Calculated results with some random noise added

Ge, S_{Ge}-Fᵢ pair | approximate hybrid DFT (HSE06) | ε(-/+) − E_v: 0.82 eV
GaAs, S_{As}-V_{Ga} pair | approximate hybrid DFT (HSE06) | ε(2-/-) − E_v: 0.43 eV